Source of all values: a machine-learned model estimating the named method's output, not calculations or measurements. Some random noise has been added.

The ML-predicted HSE06 value of the binding energy Eb for neutral pair from neutral constituents (positive = bound) for the Fe(Sn)–Nᵢ pair in rutile tin dioxide (P4₂/mnm, #136) is about 2.7 eV.
Q: What is the ML-predicted HSE06 binding energy of the complex (isolated defects minus complex) for neutral pair from neutral constituents for Ge on Ga's site next to Zn on Ga's site in CuAu-I ordered InGaAs2 (P-4m2, an ordered alloy)? A: 1.1 eV.
This section concerns an antimony-on-nitrogen substitution complexed with a zirconium interstitial in hexagonal boron nitride, whose complex binding energy (neutral defects, energy released on pairing) in ML-predicted HSE06 is 1.1 eV.
ML-predicted HSE06 | sulfur-site hydrogen adjacent to the nitrogen interstitial in zinc blende ZnS (F4̄3m, No. 216) | pairing energy for neutral pair from neutral constituents (positive if bound) | about 3.9 eV
Next is a defect pair of vanadium at the Al position and an interstitial F atom in B3 aluminium arsenide, where ML-predicted HSE06 puts the complex binding energy for neutral pair from neutral constituents (isolated defects minus complex) at 1.9 eV.
In the case of a boron dopant on a gallium site neighboring hydrogen at an interstitial site (B_{Ga}–H_{i}) in CuAu-I ordered In0.5Ga0.5As (an ordered alloy), the binding energy for neutral pair from neutral constituents (positive = bound) from ML-predicted HSE06 is 0.82 eV.
